Learned estimates of DFT results for real and hypothetical materials:

ML-r2SCAN+rVV10 run on amorphous AsPSe (atomic ratio As:P:Se = 11:21:68) (remark: a learned potential made the glass) finished: mass density ρm = 3.96 g cm⁻³
ML-r2SCAN+rVV10 run on amorphous Ti18.3Si15O66.7 (remark: a learned potential made the glass) finished: mass density ρm = 2.97 g cm⁻³
ML-r2SCAN+rVV10 run on amorphous B–Zr–O–N (25.9 at.% B, 14.6 at.% Zr, 42.9 at.% O and 16.7 at.% N) (remark: a learned potential made the glass) finished: mass density ρm = 3.62 g cm⁻³
ML-r2SCAN+rVV10 run on amorphous MgSbTe (atomic ratio Mg:Sb:Te = 72:16:12) (remark: a learned potential made the glass) finished: mass density ρm = 3.15 g cm⁻³
ML-r2SCAN+rVV10 run on amorphous Al50Mg45Ni5 oxide (remark: a learned potential made the glass) finished: mass density ρm = 3.09 g cm⁻³
ML-r2SCAN+rVV10 run on amorphous Zr–K–O–N (24.6 at.% Zr, 22.7 at.% K, 36.9 at.% O and 15.8 at.% N) (remark: a learned potential made the glass) finished: mass density ρm = 4.26 g cm⁻³
ML-r2SCAN+rVV10 run on amorphous AsSeS (atomic ratio As:Se:S = 20:71:9) (remark: a learned potential made the glass) finished: mass density ρm = 4.11 g cm⁻³
ML-DFT-r2SCAN run on amorphous FeCoBC (atomic ratio Fe:Co:B:C = 57:9:16:18) (remark: a learned potential made the glass) finished: mass density ρm = 7.19 g cm⁻³